# ML estimates for possibly hypothetical materials (not calculations)

Task: estimate the ML-r²SCAN with HSE06 band edges result for the Ge(111)/ScCd interface (remark: this method failed a lab check).
Answer: ΦBn 0.4 eV

Q: What does ML-r²SCAN with HSE06 band edges give for the InGaAs2(001)/PtCoO2 interface (remark: this method failed a lab check)?
A: The ΦBn is 0.0 eV.

Task: estimate the ML-r²SCAN with HSE06 band edges result for the diamond(111)/Au2Ga interface (remark: this method failed a lab check).
Answer: ΦBn 4.2 eV

Task: estimate the ML-r²SCAN with HSE06 band edges result for the 6H-SiC(0001)/La5Si3 interface (remark: this method failed a lab check).
Answer: ΦBn 0.8 eV

Q: What does ML-r²SCAN with HSE06 band edges give for the GaN(0001)/ScRh interface (remark: this method failed a lab check)?
A: The ΦBn is 0.7 eV.

Q: What does ML-r²SCAN with HSE06 band edges give for the Cd2SeTe(001)/Hf5Ga3 interface (remark: this method failed a lab check)?
A: The ΦBn is -0.1 eV.

Q: What does ML-r²SCAN with HSE06 band edges give for the CdSe(000-1)/Pt3Si interface (remark: this method failed a lab check)?
A: The ΦBn is 0.2 eV.

Q: What does ML-r²SCAN with HSE06 band edges give for the Ge(111)/Fe3Sn interface (remark: this method failed a lab check)?
A: The ΦBn is 0.6 eV.

Q: What does ML-r²SCAN with HSE06 band edges give for TiAl on α-Ga2O3(0001) (remark: this method failed a lab check)?
A: The ΦBn is -0.1 eV.

Task: estimate the ML-r²SCAN with HSE06 band edges result for the ZnO(10-10)/Y3Si5 interface (remark: this method failed a lab check).
Answer: ΦBn -0.4 eV

Task: estimate the ML-r²SCAN with HSE06 band edges result for the Ge(111)/TiPt8 interface (remark: this method failed a lab check).
Answer: ΦBn 0.7 eV

Task: estimate the ML-r²SCAN with HSE06 band edges result for ScAl3 on H-terminated diamond(001) (remark: this method failed a lab check).
Answer: ΦBn 4.8 eV

Task: estimate the ML-r²SCAN with HSE06 band edges result for the ZnO(0001)/Hf2Ga interface (remark: this method failed a lab check).
Answer: ΦBn -0.4 eV

Task: estimate the ML-r²SCAN with HSE06 band edges result for HfRh on GaSb(001) (remark: this method failed a lab check).
Answer: ΦBn 0.3 eV

Q: What does ML-r²SCAN with HSE06 band edges give for the GaN(0001)/InP3 interface (remark: this method failed a lab check)?
A: The ΦBn is 0.6 eV.

Q: What does ML-r²SCAN with HSE06 band edges give for Zr5Ge3 on ZnO(10-10) (remark: this method failed a lab check)?
A: The ΦBn is -0.2 eV.

Task: estimate the ML-r²SCAN with HSE06 band edges result for the AlGaN2(0001)/YPt2 interface (remark: this method failed a lab check).
Answer: ΦBn 2.0 eV

Q: What does ML-r²SCAN with HSE06 band edges give for the Si(111)/NbRh3 interface (remark: this method failed a lab check)?
A: The ΦBn is 0.6 eV.

Q: What does ML-r²SCAN with HSE06 band edges give for the InP(100)/ErAu interface (remark: this method failed a lab check; 4f levels left out)?
A: The ΦBn is 0.0 eV.

Q: What does ML-r²SCAN with HSE06 band edges give for the AlN(10-10)/Cr interface (remark: this method failed a lab check)?
A: The ΦBn is 2.7 eV.

Task: estimate the ML-r²SCAN with HSE06 band edges result for the ZnS(001)/Ca2N interface (remark: this method failed a lab check).
Answer: ΦBn 0.7 eV

Task: estimate the ML-r²SCAN with HSE06 band edges result for the GaN(000-1)/Ti5Si3 interface (remark: this method failed a lab check).
Answer: ΦBn 0.8 eV

Q: What does ML-r²SCAN with HSE06 band edges give for the β-Ga2O3(001)/RhPb2 interface (remark: this method failed a lab check)?
A: The ΦBn is 0.8 eV.

Task: estimate the ML-r²SCAN with HSE06 band edges result for the SiGe(100)/V4As3 interface (remark: this method failed a lab check).
Answer: ΦBn 0.7 eV

Task: estimate the ML-r²SCAN with HSE06 band edges result for the InAs(100)/TiCr2 interface (remark: this method failed a lab check).
Answer: ΦBn -0.4 eV

Task: estimate the ML-r²SCAN with HSE06 band edges result for the Si(100)/ScNiGa2 interface (remark: this method failed a lab check).
Answer: ΦBn 0.2 eV

Q: What does ML-r²SCAN with HSE06 band edges give for the BeTe(110)/Rh2Sb interface (remark: this method failed a lab check)?
A: The ΦBn is 1.9 eV.

Task: estimate the ML-r²SCAN with HSE06 band edges result for the Si(100)/WIr interface, with interfacial S (remark: this method failed a lab check).
Answer: ΦBn 0.5 eV

Q: What does ML-r²SCAN with HSE06 band edges give for Ti5Si3 on GaN(0001) (remark: this method failed a lab check)?
A: The ΦBn is 0.2 eV.

Task: estimate the ML-r²SCAN with HSE06 band edges result for the ZnO(0001)/TiP interface (remark: this method failed a lab check).
Answer: ΦBn -0.8 eV

Q: What does ML-r²SCAN with HSE06 band edges give for Rh3Se8 on Ge(110) (remark: this method failed a lab check)?
A: The ΦBn is 0.5 eV.

Q: What does ML-r²SCAN with HSE06 band edges give for the 6H-SiC(0001)/TiGe2 interface (remark: this method failed a lab check)?
A: The ΦBn is 0.9 eV.